Machine-learning estimates, not calculations

Vacancy-mediated W diffusion on the Ni sublattice in nickel silicide (NiSi) [Pnma] (orthorhombic) was studied in ML-predicted r2SCAN, where its migration barrier equals 2.47 eV. Migration of the As interstitial in C1 Si1 [F4̄3m] (3C, charge state 0) was studied in ML-r2SCAN, where its migration barrier equals 1.68 eV. Vacancy-mediated C diffusion on the P sublattice in indium phosphide (InP) [F4̄3m] (zinc-blende, charge state -2) was studied in ML-HSE06, where its migration barrier equals 2.19 eV. I migration by the interstitial mechanism in Si2N2O [Cmc21] (orthorhombic, charge +1) was studied in ML-estimated HSE06, where its migration barrier equals 0.78 eV. Ni migration by the vacancy mechanism in Al2O3 [R-3c] (corundum, on Al's site, paired with a vacancy of Al, charge -3) was studied in estimated HSE06, where its migration barrier equals 2.26 eV. Vacancy-mediated I diffusion on the Ti sublattice in titanium carbide (TiC) [Fm3̄m] (rock-salt) was studied in ML-predicted r2SCAN, where its migration barrier equals 5.21 eV. Within ML-estimated r2SCAN, vacancy-mediated P diffusion on the O sublattice in titanium oxide (TiO₂) [I4₁/amd] (anatase, charge state -1) is found to have a migration barrier of 2.88 eV. Within ML-r2SCAN, migration of the Co interstitial in indium gallium zinc oxide (InGaZnO₄) [P2/m] (ordered crystalline, charge state 0) is found to have a migration barrier of 0.39 eV. Migration of the Ni interstitial in Si [Fd3̄m] (diamond-cubic, charge state +1) was studied in estimated HSE06, where its migration barrier equals 0.22 eV. Within ML-predicted r2SCAN, migration of the Se interstitial in scandium oxide (Sc₂O₃) [Ia3̄] (bixbyite, charge state +2) is found to have a migration barrier of 1.44 eV. Within surrogate r2SCAN, migration of the C interstitial in yttrium aluminum oxide (Y₃Al₅O₁₂) [Ia3̄d] (garnet, charge state 0) is found to have a migration barrier of 1.41 eV. Within ML-estimated r2SCAN, B migration by the interstitial mechanism in GeO2 [P3121] (α-quartz, charge +3) is found to have a migration barrier of 0.8 eV. Within ML-estimated r2SCAN, vacancy-mediated Cl diffusion on the N sublattice in gallium nitride (GaN) [P6₃mc] (wurtzite, charge state +3) is found to have a migration barrier of 3.88 eV. Within surrogate r2SCAN, vacancy-mediated Al diffusion on the Ru sublattice in Ru [P6₃/mmc] (hcp) is found to have a migration barrier of 2.1 eV. Migration of the Pd interstitial in zirconium oxide (ZrO₂) [P4₂/nmc] (tetragonal, charge state 0) was studied in estimated r2SCAN, where its migration barrier equals 1.29 eV. Within ML-HSE06, migration of the P interstitial in magnesium oxide (MgO) [Fm3̄m] (rock-salt, charge state +5) is found to have a migration barrier of 3.27 eV. Within ML-predicted HSE06, migration of the Si interstitial in calcium fluoride (CaF₂) [Fm3̄m] (fluorite-type, charge state +4) is found to have a migration barrier of 2.38 eV. Within estimated r2SCAN, migration of the O interstitial in Al [Fm3̄m] (fcc) is found to have a migration barrier of 0.91 eV. Within surrogate HSE06, N migration by the interstitial mechanism in LaAlO3 [R-3c] (rhombohedral, charge -1) is found to have a migration barrier of 1.47 eV. Vacancy-mediated As diffusion on the O sublattice in lanthanum oxide (La₂O₃) [P3̄m1] (hexagonal, charge state +3) was studied in surrogate HSE06, where its migration barrier equals 1.73 eV. Vacancy-mediated O diffusion on the C sublattice in C [Fd3̄m] (diamond-cubic, charge state -1) was studied in estimated HSE06, where its migration barrier equals 5.78 eV. Migration of the Sn interstitial in aluminum arsenide (AlAs) [F4̄3m] (zinc-blende, charge state +2) was studied in ML-HSE06, where its migration barrier equals 1.62 eV. Within ML-estimated r2SCAN, migration of the S interstitial in gallium phosphide (GaP) [F4̄3m] (zinc-blende, charge state 0) is found to have a migration barrier of 0.93 eV. Within ML-r2SCAN, migration of the Cr interstitial in ordered Hf₀.₅Zr₀.₅O₂ [Pc] (ordered ferroelectric, charge state 0) is found to have a migration barrier of 1.91 eV. Within estimated r2SCAN, migration of the Cu interstitial in tin oxide (SnO) [P4/nmm] (tetragonal, charge state +2) is found to have a migration barrier of 0.63 eV. Within ML-estimated r2SCAN, Sb migration by the interstitial mechanism in In2O3 [Ia-3] (bixbyite, charge +1) is found to have a migration barrier of 1.12 eV. Within surrogate r2SCAN, vacancy-mediated Ga diffusion on the Se sublattice in zinc selenide (ZnSe) [F4̄3m] (zinc-blende, charge state -1) is found to have a migration barrier of 2.18 eV. Within surrogate HSE06, vacancy-mediated Ti diffusion on the Ge sublattice in Ge [Fd3̄m] (diamond-cubic, charge state -1) is found to have a migration barrier of 1.44 eV. Migration of the In interstitial in hafnium oxide (HfO₂) [Pca2₁] (polar orthorhombic, charge state +3) was studied in ML-HSE06, where its migration barrier equals 2.1 eV. Within estimated r2SCAN, migration of the Bi interstitial in cadmium telluride (CdTe) [F4̄3m] (zinc-blende, charge state +1) is found to have a migration barrier of 0.78 eV. Migration of the C interstitial in zinc telluride (ZnTe) [F4̄3m] (zinc-blende, charge state +2) was studied in surrogate r2SCAN, where its migration barrier equals 0.74 eV. Br migration by the interstitial mechanism in SiO2 [P3221] (α-quartz, charge +1) was studied in surrogate r2SCAN, where its migration barrier equals 0.4 eV.